Surrogate-model predictions

orthorhombic Pd3Te2(110) on top of trigonal CaZn2P2(0001)
functional: ML-predicted r2SCAN+rVV10
remark: this method failed a lab check: work of separation
interfacial work of separation: 1.24 J m⁻²

monoclinic TaAs2(10-1) on top of fcc Au(111)
functional: ML-predicted r2SCAN+rVV10
interfacial work of separation: 1.41 J m⁻²

P42/mnm CrO2(100) on Fm-3m Cs2TeCl6(110)
functional: ML-predicted r2SCAN+rVV10
remark: this method failed a lab check: work of separation
interfacial work of separation: 0.52 J m⁻²

orthorhombic Ta5B6(010) on top of ε-GaSe(0001)
functional: ML-predicted r2SCAN+rVV10
remark: this method failed a lab check: work of separation
interfacial work of separation: 0.54 J m⁻²

Pm-3m NbIr3(110) on C2/c ZrMo2O8(001)
functional: ML-predicted r2SCAN+rVV10
remark: this method failed a lab check: work of separation
interfacial work of separation: 2.17 J m⁻²

hexagonal Zr(10-10) on top of orthorhombic Ba2ZnSb2(010)
functional: ML-predicted r2SCAN+rVV10
remark: this method failed a lab check: work of separation
interfacial work of separation: 1.51 J m⁻²

cementite-type Cr3C(011) on top of tetragonal CaMoO4(001)
functional: ML-predicted r2SCAN+rVV10
remark: this method failed a lab check: work of separation
interfacial work of separation: 2.17 J m⁻²

Ce(001)/LaScO3(001)
functional: ML-predicted r2SCAN+rVV10
remark: this method failed a lab check: a work of adhesion's change between two substrates
interfacial work of separation: 1.71 J m⁻²

C2/m TaSb2(001) on P63/mmc TlInS2(0001)
functional: ML-predicted r2SCAN+rVV10
remark: this method failed a lab check: work of separation
interfacial work of separation: 0.8 J m⁻²

P-43m Cu3TaTe4(100) on F-43m ZnTe(100)
functional: ML-predicted r2SCAN+rVV10
interfacial work of separation: 0.72 J m⁻²

C15 YNi2(111) on top of cubic PbSe(111)
functional: ML-predicted r2SCAN+rVV10
remark: this method failed a lab check: work of separation
interfacial work of separation: 2.69 J m⁻²

bcc V(110) on top of cubic V3Sn(111)
functional: ML-predicted r2SCAN+rVV10
interfacial work of separation: 4.48 J m⁻²

cubic NdSe(100) on top of bcc Li(111)
functional: ML-predicted r2SCAN+rVV10
interfacial work of separation: 0.93 J m⁻²

Cmcm BaPd(010) on R-3m TlSbTe2(11-20)
functional: ML-predicted r2SCAN+rVV10
remark: this method failed a lab check: work of separation
interfacial work of separation: 1.26 J m⁻²

hexagonal CaP(10-10) on top of tetragonal NiF2(100)
functional: ML-predicted r2SCAN+rVV10
interfacial work of separation: 1.53 J m⁻²

CrB-type NiB(111) on top of hexagonal NiSb(10-11)
functional: ML-predicted r2SCAN+rVV10
interfacial work of separation: 2.68 J m⁻²

cubic BAs(111)B on top of tetragonal ScPO4(100)
functional: ML-predicted r2SCAN+rVV10
interfacial work of separation: 1.1 J m⁻²

monoclinic TaAs2(20-1) on top of hexagonal PtSb(10-10)
functional: ML-predicted r2SCAN+rVV10
interfacial work of separation: 1.15 J m⁻²

Fm-3m Co2MnSi(111) on P4/mmm TiAl(110)
functional: ML-predicted r2SCAN+rVV10
interfacial work of separation: 4.13 J m⁻²

fluorite-type PtIn2(111) on top of tetragonal Bi2OS2(001)
functional: ML-predicted r2SCAN+rVV10
remark: this method failed a lab check: work of separation
interfacial work of separation: 0.53 J m⁻²

D03 Fe3Al(100) on top of cubic ScAl3(100)
functional: ML-predicted r2SCAN+rVV10
interfacial work of separation: 4.27 J m⁻²

β-Mn-type Mo3Al2C(100) on top of CrB-type TaB(010)
functional: ML-predicted r2SCAN+rVV10
interfacial work of separation: 5.46 J m⁻²

cubic TiN(100) on top of cubic Ba3SnO(110)
functional: ML-predicted r2SCAN+rVV10
interfacial work of separation: 0.63 J m⁻²

Pm-3m TbHg(110) on Im-3m Na(110)
functional: ML-predicted r2SCAN+rVV10
interfacial work of separation: 1.06 J m⁻²

hexagonal HfB2(0001) on top of HfO2(010) (Pbca)
functional: ML-predicted r2SCAN+rVV10
remark: this method failed a lab check: work of separation
interfacial work of separation: 3.46 J m⁻²

tetragonal Hf2Si(101) on top of bcc Nb(110)
functional: ML-predicted r2SCAN+rVV10
interfacial work of separation: 3.83 J m⁻²

Pnnm PtGe2(010) on Pnnm Ti2Se(010)
functional: ML-predicted r2SCAN+rVV10
interfacial work of separation: 2.26 J m⁻²

bcc Mo(110) on top of hexagonal Sr(10-10)
functional: ML-predicted r2SCAN+rVV10
interfacial work of separation: 2.15 J m⁻²

tetragonal Ni3P(110) on top of chalcopyrite CuInTe2(110)
functional: ML-predicted r2SCAN+rVV10
remark: this method failed a lab check: work of separation
interfacial work of separation: 1.24 J m⁻²

hexagonal NiSb(10-10) on top of orthorhombic PbCl2(001)
functional: ML-predicted r2SCAN+rVV10
remark: this method failed a lab check: work of separation
interfacial work of separation: 0.27 J m⁻²

B2 YAg(111) on top of monoclinic In2Ge2O7(110)
functional: ML-predicted r2SCAN+rVV10
remark: this method failed a lab check: work of separation
interfacial work of separation: 2.66 J m⁻²

I4/mmm Gd2BiO2(103) on I41md NbAs(103)
functional: ML-predicted r2SCAN+rVV10
interfacial work of separation: 1.22 J m⁻²